F-43m GaP(110) on I4/m Ga2Te5(100) / ML-r²SCAN+rVV10 with HSE06 band edges / hole barrier from GaP into Ga2Te5: 0.17 eV
P-3m1 MgCl2(0001) on Ibam SiSe2(100) / ML-r²SCAN+rVV10 with HSE06 band edges / hole barrier from MgCl2 into SiSe2: -2.75 eV
InSb (110) on a LaOF (100) substrate / ML-r²SCAN+rVV10 with HSE06 band edges / hole barrier from InSb into LaOF: 3.29 eV
NiF2 (100) on a NiO (100) substrate / ML-r²SCAN+rVV10 with HSE06 band edges / hole barrier from NiF2 into NiO: -2.12 eV
Pm-3m Ca3SnO(110) on I41/amd YPO4(100) / ML-r²SCAN+rVV10 with HSE06 band edges / hole barrier from Ca3SnO into YPO4: 6.31 eV
Ca2SnO4 (010) on a Sb2TeSe2 (0001) substrate / ML-r²SCAN+rVV10 with HSE06 band edges / hole barrier from Ca2SnO4 into Sb2TeSe2: -2.01 eV
P-1 Ca2V2O7(001) on Pnma YCuS2(100) / ML-r²SCAN+rVV10 with HSE06 band edges / hole barrier from Ca2V2O7 into YCuS2: -3.06 eV
KBiS2 (10-14) on a SrBi2O4 (100) substrate / ML-r²SCAN+rVV10 with HSE06 band edges / hole barrier from KBiS2 into SrBi2O4: 0.78 eV
Pnma LaInO3(100) on P63/mmc CuAlO2(10-10) / ML-r²SCAN+rVV10 with HSE06 band edges / hole barrier from LaInO3 into CuAlO2: -1.72 eV
I-42d CdSnAs2(110) on Ia-3 Lu2O3(110) / ML-r²SCAN+rVV10 with HSE06 band edges / hole barrier from CdSnAs2 into Lu2O3: 2.32 eV
CaSe (100) on a Sr2NBr (0001) substrate, coincidence cell 2 / ML-r²SCAN+rVV10 with HSE06 band edges / hole barrier from CaSe into Sr2NBr: 0.80 eV
InAs (110) on a KH (100) substrate / ML-r²SCAN+rVV10 with HSE06 band edges / hole barrier from InAs into KH: 1.79 eV